Within ML-r²SCAN+rVV10 with HSE06 band edges, Ta (100) on AgInO2 (01-12) (remark: this method failed a lab check) is found to have a barrier height Φ_Bn of -0.21 eV.
Within ML-r²SCAN+rVV10 with HSE06 band edges, W2B (001) on TaON (11-1) (remark: this method failed a lab check) is found to have a barrier height Φ_Bn of 0.55 eV.
Cu (100) on BeS (110) was studied in ML-r²SCAN+rVV10 with HSE06 band edges (remark: this method failed a lab check), where its barrier height Φ_Bn equals 1.54 eV.
Within ML-r²SCAN+rVV10 with HSE06 band edges, LaSe (100) on La2O2Se (01-11) (remark: this method failed a lab check) is found to have a barrier height Φ_Bn of 0.48 eV.
Pd (100) on Bi2Se3 (0001) was studied in ML-r²SCAN+rVV10 with HSE06 band edges (remark: this method failed a lab check), where its barrier height Φ_Bn equals -0.54 eV.
Fm-3m NbN(100) on Pca21 Bi2MoO6(100) was studied in ML-r²SCAN+rVV10 with HSE06 band edges (remark: this method failed a lab check), where its barrier height Φ_Bn equals 0.22 eV.
Fm-3m Au(100) on I4/mmm BaO2(110) was studied in ML-r²SCAN+rVV10 with HSE06 band edges (remark: this method failed a lab check), where its barrier height Φ_Bn equals 2.32 eV.
Within ML-r²SCAN+rVV10 with HSE06 band edges, YP (100) on Fe2O3 (01-12) (remark: this method failed a lab check) is found to have a barrier height Φ_Bn of 1.11 eV.
Cmcm TiSi2(001) on F-43m ZnTe(110) was studied in ML-r²SCAN+rVV10 with HSE06 band edges (remark: this method failed a lab check), where its barrier height Φ_Bn equals 1.03 eV.
Ru (10-10) on Ag2ZnSnS4 (001) was studied in ML-r²SCAN+rVV10 with HSE06 band edges (remark: this method failed a lab check), where its barrier height Φ_Bn equals 0.36 eV.
Im-3m Ra(110) on R3m MoS2(0001) was studied in ML-r²SCAN+rVV10 with HSE06 band edges (remark: this method failed a lab check), where its barrier height Φ_Bn equals 0.42 eV.
Within ML-r²SCAN+rVV10 with HSE06 band edges, Ta4AlC3 (0001) on K2S (110), lattice match 2 (remark: this method failed a lab check) is found to have a barrier height Φ_Bn of 0.19 eV.
Within ML-r²SCAN+rVV10 with HSE06 band edges, P63/mmc Ti3Al(10-10) on R-3m GeSb2Te4(0001) (remark: this method failed a lab check) is found to have a barrier height Φ_Bn of 0.06 eV.
B13C2 (01-12) on In2O3 (100) was studied in ML-r²SCAN+rVV10 with HSE06 band edges (remark: this method failed a lab check), where its barrier height Φ_Bn equals -0.39 eV.
Within ML-r²SCAN+rVV10 with HSE06 band edges, MgPd (100) on KErS2 (10-14) (remark: this method failed a lab check; 4f levels left out) is found to have a barrier height Φ_Bn of 0.88 eV.
Mo3Si (100) on YF3 (010) was studied in ML-r²SCAN+rVV10 with HSE06 band edges (remark: this method failed a lab check), where its barrier height Φ_Bn equals 3.08 eV.